ML estimates for possibly hypothetical materials (not simulated directly):

1. LaIrGa4 intermetallic in Cmcm, (010) facet: ML-r2SCAN WF 4.18 eV
2. Al(111) bonded to NiGe(011): ML-r2SCAN+rVV10 (remark: this method failed a lab check) W_sep 2.01 J m-2
3. Ba0.5Ca0.5SnO3–SrHfO3 heterointerface, pseudomorphic on NdScO3(001): an ML model of a dielectric-dependent hybrid+SOC (remark: this method failed a lab check) E_c(SrHfO3) - E_c(Ba0.5Ca0.5SnO3) 2.53 eV
4. laurionite-type lead hydroxide iodide, at a temperature of 300 K: ML-r2SCAN isotopically pure lattice thermal conductivity 0.87 W/m·K
5. S-As-Te-Si glass (32 at.% As, 19 at.% Te and 8 at.% Si, balance S): an ML model of a learned potential density 3.53 g/cm3
6. BaHf0.75Ti0.25O3–SrZrO3 heterointerface, pseudomorphic on CaTiO3(001): an ML model of a dielectric-dependent hybrid+SOC (remark: this method failed a lab check) E_c(SrZrO3) - E_c(BaHf0.75Ti0.25O3) 1.15 eV
7. Te-Ge-Sb glass (26 at.% Ge and 23 at.% Sb, balance Te): ML-r2SCAN+D3 (remark: a learned potential made the glass) formation energy 0.03 eV atom⁻¹
8. YRhWSe7O9 in P-6c2, (10-11) facet: ML-r2SCAN specific surface energy 0.44 J m-2